Read every value below as a machine-learned estimate of what the stated method would give, not as a calculation or measurement. Some random noise has been added.

The short answer is that the estimated r²SCAN work of separation after relaxation for a film of Au (001) on MoB2 (10-14) with 12.8 atoms of C per square nanometre at the interface (remark: not checked against measurements) is 0.67 J/m^2.
In this work, the relaxed separation work for Mg (0001)/Ti2N (111) with 7.8 atoms of Cl per square nanometre between film and substrate (remark: not checked against measurements) at the estimated r²SCAN level is 0.43 J/m^2.
At the estimated r²SCAN level, the relaxed adhesion energy (work per area to split the interface, minimized over which surface keeps the impurity) for Ag (111) on MoO2 (010) with S at 8.4 atoms per nm² where the two meet (remark: not checked against measurements) is 0.2 J/m^2.
Applied to the Os (0001)/B-terminated ScB2 (0001) interface with 6.7 atoms/nm² of F (remark: this method has passed no lab check, and failed one on pairs that react), estimated r2SCAN+rVV10 gives the interfacial work of separation as about 1.28 J/m^2.
The estimated r2SCAN+rVV10 value of the work of separation for a layer of Ir (111) on a substrate of Ru-terminated RuSi (111) with S at 13.7 atoms per nm² sandwiched between them (remark: this method has passed no lab check, and failed one on pairs that react) is about 2.1 J/m^2.
